ZnRu2Nb [P4/mmm] | ML-r2SCAN meta-GGA | free-carrier plasma frequency 4.8 eV